A fitted model's guesses (not calculations):

ML-r2SCAN with HSE06's shift gives amorphous Nb83Ti17 oxide (remark: a learned potential made the glass; this method failed a lab check) a refractive index (633 nm) of 2.191. ML-DFT (r2SCAN) gives Ti12Rh8Au5 (I4/mmm) an E_coh of 5.31 eV per atom. ML-DFT (r2SCAN) gives AgAlO2 (I-42d) (at T = 300 K) an upper cut-off frequency enclosing 50% of the integrated spectral thermal conductivity κ(ω) of 87.9 cm^-1. ML-r2SCAN, against HSE06's band edges predicts that calcium at the bismuth position (Ca_{Bi}) in SrBi2Ta2O9 (Cmc21) has an energy separation between the deepest defect level and the nearest band edge of 0.79 eV. ML-DFT (r2SCAN) predicts that PrNiGe3 (Cmmm) has a longitudinal wave velocity of 5.12 km/s. ML-DFT (r2SCAN) gives Hf3Zn2Si3Ir (P4/mmm) a Young's modulus E of 205 GPa. ML-r2SCAN+rVV10 gives Li4Ti5BeTc4O21 (P-1) a vibrational free energy at 1000 K of -168 meV atom⁻¹. ML-DFT (r2SCAN) gives Ca3Rh3Zn (Cmcm) a reflectance at a wavelength of 650 nm of 53.3 %.